Properties predicted by machine learning for possibly hypothetical materials (not calculations)

Calculations on the junction between PbSn$_{0.75}$Ti$_{0.25}$O$_{3}$ and LaGaO$_{3}$ on a (001) K$_{0.5}$Ag$_{0.5}$Ta$_{0.75}$Sb$_{0.25}$O$_{3}$ substrate with an ML model of a dielectric-dependent hybrid + spin-orbit coupling (remark: this method failed a lab check) yield a conduction-band offset (LaGaO$_{3}$ minus PbSn$_{0.75}$Ti$_{0.25}$O$_{3}$) of 1.50 eV. With an ML model of a dielectric-dependent hybrid + spin-orbit coupling, we obtain for β-Al0.75In0.25GaO3/β-Al1.5In0.5O3 on β-Al0.5Ga1.5O3(010) (remark: this method failed a lab check) a conduction-band offset (β-Al$_{1.5}$In$_{0.5}$O$_{3}$ minus β-Al$_{0.75}$In$_{0.25}$GaO$_{3}$) of 0.27 eV. Calculations on the junction between Ba$_{0.5}$Ca$_{0.5}$Hf$_{0.25}$Sn$_{0.75}$O$_{3}$ and La$_{0.5}$Bi$_{0.5}$InO$_{3}$ on a (001) KNbO$_{3}$ substrate with an ML model of a dielectric-dependent hybrid + spin-orbit coupling (remark: this method failed a lab check) yield a conduction-band offset (La$_{0.5}$Bi$_{0.5}$InO$_{3}$ minus Ba$_{0.5}$Ca$_{0.5}$Hf$_{0.25}$Sn$_{0.75}$O$_{3}$) of 0.37 eV. With an ML model of a dielectric-dependent hybrid + spin-orbit coupling, we obtain for KTa0.5Nb0.5O3/NaTa0.25Nb0.75O3 on K0.5Ag0.5NbO3(001) (remark: this method failed a lab check) a conduction-band offset (NaTa$_{0.25}$Nb$_{0.75}$O$_{3}$ minus KTa$_{0.5}$Nb$_{0.5}$O$_{3}$) of 0.08 eV. Calculations on NaSbO3/PbTi0.75Ge0.25O3 on NdScO3(001) with an ML model of a dielectric-dependent hybrid + spin-orbit coupling (remark: this method failed a lab check) yield a conduction-band offset (PbTi$_{0.75}$Ge$_{0.25}$O$_{3}$ minus NaSbO$_{3}$) of 1.25 eV. With an ML model of a dielectric-dependent hybrid + spin-orbit coupling, we obtain for BaZrO3/La0.5Bi0.5Sc0.5Lu0.5O3 on La0.5Bi0.5Sc0.5Lu0.5O3(001) (remark: this method failed a lab check) a conduction-band offset (La$_{0.5}$Bi$_{0.5}$Sc$_{0.5}$Lu$_{0.5}$O$_{3}$ minus BaZrO$_{3}$) of -0.16 eV. Calculations on the junction between SrGeO$_{3}$ and La$_{0.5}$Bi$_{0.5}$ScO$_{3}$ on a (001) SrTiO$_{3}$ substrate with an ML model of a dielectric-dependent hybrid + spin-orbit coupling (remark: this method failed a lab check) yield a conduction-band offset (La$_{0.5}$Bi$_{0.5}$ScO$_{3}$ minus SrGeO$_{3}$) of 2.36 eV. Calculations on the junction between KNbO$_{3}$ and SrHf$_{0.5}$Ti$_{0.5}$O$_{3}$ on a (001) PrScO$_{3}$ substrate with an ML model of a dielectric-dependent hybrid + spin-orbit coupling (remark: this method failed a lab check) yield a conduction-band offset (SrHf$_{0.5}$Ti$_{0.5}$O$_{3}$ minus KNbO$_{3}$) of 1.52 eV. With an ML model of a dielectric-dependent hybrid + spin-orbit coupling, we obtain for the junction between LaScO$_{3}$ and BaZr$_{0.75}$Sn$_{0.25}$O$_{3}$ on a (001) KTaO$_{3}$ substrate (remark: this method failed a lab check) a conduction-band offset (BaZr$_{0.75}$Sn$_{0.25}$O$_{3}$ minus LaScO$_{3}$) of -0.90 eV. Calculations on the junction between β-In$_{2}$O$_{3}$ and β-(Al$_{0.75}$Ga$_{0.25}$)$_{2}$O$_{3}$ on a (010) β-AlGaO$_{3}$ substrate with an ML model of a dielectric-dependent hybrid + spin-orbit coupling (remark: this method failed a lab check) yield a conduction-band offset (β-Al$_{1.5}$Ga$_{0.5}$O$_{3}$ minus β-In$_{2}$O$_{3}$) of 3.03 eV. Calculations on the junction between LaGa$_{0.25}$Sc$_{0.75}$O$_{3}$ and YInO$_{3}$ on a (001) SrTiO$_{3}$ substrate with an ML model of a dielectric-dependent hybrid + spin-orbit coupling (remark: this method failed a lab check) yield a conduction-band offset (YInO$_{3}$ minus LaGa$_{0.25}$Sc$_{0.75}$O$_{3}$) of -1.44 eV. Calculations on the junction between Sr$_{0.5}$Pb$_{0.5}$SnO$_{3}$ and SrHfO$_{3}$ on a (001) BaZr$_{0.75}$Ti$_{0.25}$O$_{3}$ substrate with an ML model of a dielectric-dependent hybrid + spin-orbit coupling (remark: this method failed a lab check) yield a conduction-band offset (SrHfO$_{3}$ minus Sr$_{0.5}$Pb$_{0.5}$SnO$_{3}$) of 2.40 eV.